Estimates for ideal, clean interfaces

According to ML-r²SCAN+rVV10, Cr2AlC(10-10) (P6_3/mmc) on LiPd(10-10) (P-6m2) has a work of separation of 2.91 J/m².

At the ML-r²SCAN+rVV10 level, BaSiN2(010) (Cmce) on LiO(11-20) (P6_3/mmc) shows a work of separation of 1.01 J/m².

At the ML-r²SCAN+rVV10 level, R-3m SnSb2Te4(0001) on Fm-3m MgS(100) shows a work of separation of 0.3 J/m².

At the ML-r²SCAN+rVV10 level, Ag(100) (Fm-3m) on SrSi6N8(010) (Imm2) (remark: this method failed a lab check: work of separation) shows a work of separation of 1.17 J/m².

At the ML-r²SCAN+rVV10 level, TiW(100) (Fd-3m) [bcc (100)] on NaMgAs(001) (P4/nmm) (remark: this method failed a lab check: work of separation) shows a work of separation of 0.8 J/m².

At the ML-r²SCAN+rVV10 level, Nb3Ge(111) (Pm-3n) on SrMg2Sb2(0001) (P-3m1) (remark: this method failed a lab check: work of separation) shows a work of separation of 1.85 J/m².

According to ML-r²SCAN+rVV10, BiOCl(001) (P4/nmm) on SnSe(010) (Cmcm) has a work of separation of 0.28 J/m².

At the ML-r²SCAN+rVV10 level, Ti3Se4(10-10) (P6_3/m) on Ti2C(110) (Fd-3m) shows a work of separation of 2.41 J/m².

At the ML-r²SCAN+rVV10 level, Pt(111) (Fm-3m) on RuSi(110) (P2_13) (remark: this method failed a lab check: work of separation) shows a work of separation of 4.12 J/m².

At the ML-r²SCAN+rVV10 level, Au(110) (Fm-3m) on TaSe3(10-2) (P2_1/m) shows a work of separation of 0.94 J/m².

According to ML-r²SCAN+rVV10, LuIr2(100) (Fd-3m) on Bi2Ir2O7(111) (Fd-3m) has a work of separation of 2.95 J/m².

According to ML-r²SCAN+rVV10, F-43m YPtSb(100) on Pm-3m Ca3PN(100) has a work of separation of 1.48 J/m².